Machine-learning estimates, not calculations

{"formula": "cubic In2O3", "case": "Te_O-Cl_O", "xc": "estimated HSE06", "pair binding energy (positive if bound) for Cl_O^• + Te_O^× -> (Cl_O–Te_O)^• [eV]": 0.19}
{"formula": "wurtzite GaN", "sg": "P6_3mc", "case": "diffusion of interstitial niobium, charge state +5", "xc": "estimated r2SCAN", "migration barrier [eV]": 1.91}
{"formula": "zincblende GaAs", "sg": "F-43m", "case": "v_As-Hf_Ga", "xc": "surrogate HSE06", "pair binding energy (positive if bound) for Hf_Ga^• + v_As^• -> (Hf_Ga–v_As)^•• [eV]": 0.15}
{"formula": "corundum Al2O3", "sg": "R-3c", "case": "diffusion of the W_Al-v_Al complex, charge state -3", "xc": "surrogate HSE06", "migration barrier [eV]": 2.77}
{"formula": "monoclinic HfO2", "sg": "P2_1/c", "case": "O_i-Na_i", "xc": "ML-HSE06", "pair binding energy (positive if bound) for Na_i^• + O_i^• -> (Na_i–O_i)^•• [eV]": -0.04}
{"formula": "LiTaO3", "sg": "R3c", "case": "Hf migration by the interstitial mechanism, rhombohedral, charge +4", "xc": "estimated r2SCAN", "migration barrier [eV]": 2.44}
{"formula": "ordered ferroelectric Hf0.5Zr0.5O2", "sg": "Pc", "case": "diffusion of interstitial manganese, charge state 0", "xc": "estimated r2SCAN", "migration barrier [eV]": 1.84}
{"formula": "argutite (GeO2)", "case": "Ge_i-v_O", "xc": "surrogate HSE06", "remark": "shallow levels aren't counted", "(0/+2) thermodynamic transition level above the valence band edge [eV]": 3.43}
{"formula": "MgO", "sg": "Fm-3m", "case": "Cr_i-Ti_Mg", "xc": "surrogate HSE06", "remark": "shallow levels aren't counted", "(+2/+3) thermodynamic transition level above the valence band edge [eV]": 2.46}
{"formula": "zircon-type HfSiO4", "case": "v_O-Zr_Hf", "xc": "ML-estimated HSE06", "pair binding energy (positive if bound) for Zr_Hf′ + v_O^× -> (Zr_Hf–v_O)′ [eV]": 0.49}
{"formula": "monoclinic ZrO2", "case": "Ga_O-Al_Zr", "xc": "ML-estimated HSE06", "pair binding energy (positive if bound) for neutral defects [eV]": 3.97}
{"formula": "alpha-quartz SiO2", "sg": "P3_221", "case": "Cu_i-P_Si", "xc": "ML-HSE06", "pair binding energy (positive if bound) for P_Si^• + Cu_i^• -> (P_Si–Cu_i)^•• [eV]": -1.29}
{"formula": "tetragonal rutile SnO2", "case": "C_i-Zn_Sn", "xc": "ML-HSE06", "remark": "shallow levels aren't counted", "(0/+2) thermodynamic transition level above the valence band edge [eV]": 2.6}
{"formula": "InGaZnO4", "sg": "P2/m", "case": "Mn_In-Mg_In, atomically ordered alloy", "xc": "ML-estimated HSE06", "remark": "shallow levels aren't counted", "(0/+1) thermodynamic transition level above the valence band edge [eV]": 0.61}
{"formula": "diamond cubic Si", "sg": "Fd-3m", "case": "Cu_i-As_Si", "xc": "ML-HSE06", "remark": "shallow levels aren't counted", "(+1/+2) thermodynamic transition level above the valence band edge [eV]": 0.57}
{"formula": "zincblende GaSb", "sg": "F-43m", "case": "La_Ga-Ag_Ga", "xc": "surrogate HSE06", "pair binding energy (positive if bound) for EF at midgap [eV]": 0.01}
{"formula": "Cu2O", "sg": "Pn-3m", "case": "Fe migration by the interstitial mechanism, cuprite, charge +3", "xc": "ML-predicted HSE06", "migration barrier [eV]": 0.69}
{"formula": "beta-Ga2O3", "sg": "C2/m", "case": "Sc_Ga-Hf_Ga", "xc": "surrogate HSE06", "pair binding energy (positive if bound) for EF at midgap [eV]": 0.09}
{"formula": "h-BN", "sg": "P6_3/mmc", "case": "v_N-Nb_B", "xc": "ML-estimated HSE06", "pair binding energy (positive if bound) for Nb_B′ + v_N′ -> (Nb_B–v_N)′′ [eV]": 4.16}
{"formula": "4H-SiC", "sg": "P63mc", "case": "interstitial Cr next to interstitial F", "xc": "estimated HSE06", "pair binding energy (positive if bound) for neutral defects [eV]": 3.51}
{"formula": "bixbyite Y2O3", "sg": "Ia-3", "case": "diffusion of interstitial tungsten, charge state +1", "xc": "surrogate r2SCAN", "migration barrier [eV]": 1.93}
{"formula": "bixbyite Sc2O3", "case": "F_O-C_O", "xc": "ML-predicted HSE06", "remark": "shallow levels aren't counted", "(+2/+3) thermodynamic transition level above the valence band edge [eV]": 2.68}
{"formula": "zircon-type ZrSiO4", "case": "Hf_Zr-Ge_Si", "xc": "ML-estimated HSE06", "remark": "shallow levels aren't counted", "(0/+1) thermodynamic transition level above the valence band edge [eV]": 0.18}
{"formula": "beta-Si3N4", "sg": "P6_3/m", "case": "v_Si-Hf_Si", "xc": "ML-predicted HSE06", "pair binding energy (positive if bound) for Hf_Si^× + v_Si′ -> (Hf_Si–v_Si)′ [eV]": 1.49}
{"formula": "2H-MoS2", "case": "S_Mo-Fe_Mo", "xc": "estimated HSE06", "remark": "shallow levels aren't counted", "(−2/−1) thermodynamic transition level above the valence band edge [eV]": 1.39}
{"formula": "Si2N2O", "sg": "Cmc21", "case": "Ge on Si's site next to Nb on Si's site", "xc": "ML-predicted HSE06", "pair binding energy (positive if bound) for EF at midgap [eV]": 0.12}
{"formula": "rhombohedral LaAlO3", "sg": "R-3c", "case": "diffusion of interstitial vanadium, charge state +2", "xc": "estimated r2SCAN", "migration barrier [eV]": 1.95}
{"formula": "B4 ZnO", "case": "Mn_i-Sn_Zn", "xc": "estimated HSE06", "pair binding energy (positive if bound) for neutral defects [eV]": 0.76}
{"formula": "wurtzite AlN", "sg": "P6_3mc", "case": "Zn_Al-Sn_Al", "xc": "surrogate HSE06", "pair binding energy (positive if bound) for neutral defects [eV]": 4.39}
{"formula": "rocksalt TiN", "sg": "Fm-3m", "case": "diffusion of the K_N-v_N complex", "xc": "estimated r2SCAN", "migration barrier [eV]": 3.39}
{"formula": "zincblende InP", "case": "Re_In-Be_In", "xc": "ML-HSE06", "pair binding energy (positive if bound) for EF at the VBM [eV]": 0.53}
{"formula": "orthorhombic YF3", "sg": "Pnma", "case": "diffusion of interstitial beryllium, charge state +2", "xc": "ML-r2SCAN", "migration barrier [eV]": 0.93}